Calculated results with some random noise added

[approximate hybrid DFT (HSE06)] 4H-carborundum [P6_3mc], Si-site P next to Si-site vanadium: Eb (P_Si^{+1} + vanadium_Si^{0} -> (P_Si-vanadium_Si)^{+1}, positive means attraction) = -0.25 eV
[approximate hybrid DFT (HSE06)] α-quartz SiO2 [P3221], vacancy of Si next to interstitial Li (remark: the host may rearrange around v_Si–Li_i(0)): Eb (V_Si^{-1} + Li_i^{+1} -> (V_Si-Li_i)^{0}, positive means attraction) = 2.5 eV
[approximate hybrid DFT (HSE06)] HfSiO4 [I41/amd], Si on Hf's site next to a vacancy of Hf (remark: Si_Hf–v_Hf(-4) may not be converged; v_Hf(-4) may not be converged): Eb (EF at midgap, positive means attraction) = 3.17 eV
[approximate hybrid DFT (HSE06)] o-hafnium(IV) oxide [Pca2_1], O-site C next to Hf-site Si: Eb (neutral pair from neutral constituents, positive means attraction) = 2.14 eV
[approximate hybrid DFT (HSE06)] sapphire (aluminum(III) oxide), Al-site Ca next to Al-site Ca: Eb (Ca_Al^{-1} + Ca_Al^{-1} -> (Ca_Al-Ca_Al)^{-2}, positive means attraction) = -0.11 eV
[approximate hybrid DFT (HSE06)] alpha-germanium, Si on a lattice site next to Sn on a lattice site: Eb (EF at the CBM, positive means attraction) = 0.15 eV
[approximate hybrid DFT (HSE06)] c-elemental silicon, Ga on a lattice site next to Co in an interstitial position: Eb (neutral pair from neutral constituents, positive means attraction) = 0.98 eV
[approximate hybrid DFT (HSE06)] C [Fd-3m], As on C's site next to S on C's site (remark: As_C–S_C(0) has rearranged away from the named sites; the host may rearrange around As_C–S_C(0)): Eb (neutral pair from neutral constituents, positive means attraction) = 3.01 eV
[approximate hybrid DFT (HSE06)] ZrSiO4 [I41/amd], N on O's site next to Y on Zr's site: Eb (neutral pair from neutral constituents, positive means attraction) = 1.65 eV
[approximate hybrid DFT (HSE06)] monoclinic zirconium(IV) oxide [P2_1/c], Zr-site Ge next to Zr-site Ta (remark: some electrons of Ge_Zr–Ta_Zr(-2) may be the host's own): Eb (EF at the CBM, positive means attraction) = -0.04 eV
[approximate hybrid DFT (HSE06)] cubic Sc2O3 [Ia-3], N on O's site next to N on O's site: Eb (N_O^{-1} + N_O^{-1} -> (N_O-N_O)^{-2}, positive means attraction) = -0.14 eV
[approximate hybrid DFT (HSE06)] zinc-blende GaAs [F-43m], C on As's site next to Ga on As's site: Eb (EF at midgap, positive means attraction) = -0.05 eV
[approximate hybrid DFT (HSE06)] c-boron monoarsenide, As-site Si next to B-site Si: Eb (EF at the CBM, positive means attraction) = 0.73 eV
[approximate hybrid DFT (HSE06)] rutile germanium(IV) oxide [P4_2/mnm], Ge-site As next to O-site F: Eb (As_Ge^{+1} + F_O^{+1} -> (As_Ge-F_O)^{+2}, positive means attraction) = -0.55 eV
[approximate hybrid DFT (HSE06)] beta-gallium sesquioxide, Ga-site Li next to O-site S: Eb (EF at the CBM, positive means attraction) = 0.01 eV
[approximate hybrid DFT (HSE06)] wurtzite aluminium nitride [P6_3mc], Al-site Li next to Al-site Zn: Eb (Li_Al^{-2} + Zn_Al^{-1} -> (Li_Al-Zn_Al)^{-3}, positive means attraction) = -1.04 eV